Estimates, from a fitted model

Columns: ML-estimated relative permittivity; ML-estimated thermal conductivity κ [W/(m K)]; ML-estimated highest phonon frequency [wavenumbers]; ML-estimated high-frequency relative permittivity; ML-estimated melting point T_m [K]
Sr5Ta2Nb2Se15 (strontium tantalum niobium selenide): 30.8 0.50 270 9.6 1428
Sr5Ta3.57Nb0.43O15 (strontium tantalum niobium oxide): 34.1 1.56 910 4.13 2007
Ba2HoNbCe0.0162La0.0018O6.04: 39.8 2.91 810 4.47 2709
CaSi2B2O7.85S0.15: 6.7 3.88 1200 2.67 1507
TaS2F: 31.7 3.77 560 7.7 1248
Ca0.07Sr0.93MnO3 (calcium strontium manganese oxide): 56 3.02 650 6.1 1837
Mg3PdO2(AlO3)2: 9.2 5.3 740 3.73 1903
NaSr2Si3HO9: 7.6 1.58 1600 2.57 1408
Li4TiGe4I4O22: 11.7 1.43 900 3.62 985
BiEuO3 (bismuth europium oxide): 26.6 2.74 550 5.6 1710
K3Pb2BrO6: 11.0 0.87 610 3.37 982
LiZnTaO4 (lithium zinc tantalum oxide): 14.8 2.59 810 3.86 1591
Ba2TbTaTm0.0011Ce0.0169O6.04: 35.4 2.79 820 4.32 2840
Na1.5Ag0.5MoO4 (sodium silver molybdenum oxide): 7.9 1.44 910 3.40 1002
Ba2HoNbCe0.0153Gd0.0027O6.036: 40.0 2.94 800 4.48 2692
palladium pernitride: 14.8 60 1100 16.0 1071
Sr3MnP2O9: 10.8 1.82 1100 2.95 1672
MnNiSb2O6: 14.3 4.15 690 4.50 1437
NaMgVO4: 8.0 3.53 890 3.28 1387
Nd6Cu3N2O15: 17.1 2.18 920 4.87 1748
NiPbO2 (nickel lead oxide): 19.1 3.97 590 5.9 1479
K2LiMo2O8·2H2O: 6.3 1.25 2200 2.82 714
La4MgZr3MnO15: 26.3 1.81 760 4.53 2164
Ni3PrNb3O12 (nickel praseodymium niobium oxide) (R-3m): 21.4 2.09 850 5.1 1854
Na0.71Co0.85Ni0.15O2 (sodium cobalt nickel oxide): 9.9 4.91 680 5.00 1347
Sr2NdPN6O15: 6.6 1.47 1500 2.80 853
Eu1.99Gd0.01Mo5O18 (europium gadolinium molybdenum oxide): 10.0 2.54 990 3.93 1273
SrP2H8C4O10: 4.89 1.69 2900 2.45 628
NiTe0.94Se0.06O4: 9.8 8.7 820 4.19 1430
Rb3Ag(CrS4)2: 8.0 0.81 510 5.1 931
Gd6Ti3Co3WO21: 24.3 1.85 770 4.80 1968
In2Cr3O12 (indium chromium oxide): 7.3 4.36 1000 3.83 1034